crystal & symmetry & case & method & remark & result \\
\hline
SrIn$_{2}$SnBr$_{6}$ & R3 & - & ML-r²SCAN+rVV10 & - & hole effective mass m$_{p}$* 1.71 m₀ \\
C$_{7}$H$_{3}$ glass (2.209 g/cc) & - & - & ML-r²SCAN+rVV10 & a learned potential made the glass & E$_{form}$ 0.29 eV per atom \\
InVO$_{4}$ & Cmcm & (011) face & ML-r2SCAN & - & E$_{vac}$ − E$_{VBM}$ 7.85 eV \\
Na$_{3}$Cr$_{3}$GeO$_{8}$ & R-3m & - & ML-r²SCAN+U & - & hole effective mass m$_{p}$* 7.0 m₀ \\